Estimates from a network trained on simulations for materials that may not exist.

compound & theory & remark & electron barrier [eV] \\
\hline
arsenic(0001)/monolayer h-BN contact & ML-r²SCAN+rVV10 with HSE06 band edges & this method failed a lab check & 3.28 \\
arsenic(0001)/monolayer α-In$_{2}$Se$_{3}$ (octahedral indium down) contact & ML-r²SCAN+rVV10 with HSE06 band edges & this method failed a lab check & -0.32 \\